Learned estimates of DFT results for known or invented materials

Calculations on a film of a-Ta0.9Sr0.1O1.71N0.43 on Si3Ge with ML-r2SCAN with hybrid band edges (remark: a learned potential made the glass; this method failed a lab check) yield an electron barrier of 0.63 eV. Calculations on a film of a-Si0.6La0.4O1.8 on 1L MoTe2 with ML-r2SCAN with hybrid band edges (remark: a learned potential made the glass; this method failed a lab check) yield an electron barrier of 2.56 eV. With ML-r2SCAN with hybrid band edges, we obtain for a film of a-Al0.8Ba0.2O0.85N0.37 on Si3Ge (remark: a learned potential made the glass; this method failed a lab check) an electron barrier of 1.49 eV. Calculations on a film of a-Ti0.6B0.4O1.31N0.33 on GaN with ML-r2SCAN with hybrid band edges (remark: a learned potential made the glass; this method failed a lab check) yield an electron barrier of 0.89 eV. With ML-r2SCAN with hybrid band edges, we obtain for a film of a-Y0.9Pb0.1O1.55 on 4H-SiC (remark: a learned potential made the glass; this method failed a lab check) an electron barrier of -0.38 eV. With ML-r2SCAN with hybrid band edges, we obtain for amorphous Nb0.8Si0.2O2.4 on Ga2AsP (remark: a learned potential made the glass; this method failed a lab check) an electron barrier of 0.23 eV. Calculations on a film of a-Er0.7Ba0.3O0.98N0.25 on 4H-SiC with ML-r2SCAN with hybrid band edges (remark: a learned potential made the glass; this method failed a lab check; 4f levels left out) yield an electron barrier of -0.20 eV. Calculations on a film of a-B0.9Si0.1O1.13N0.28 on 4H-SiC with ML-r2SCAN with hybrid band edges (remark: a learned potential made the glass; this method failed a lab check) yield an electron barrier of 3.55 eV.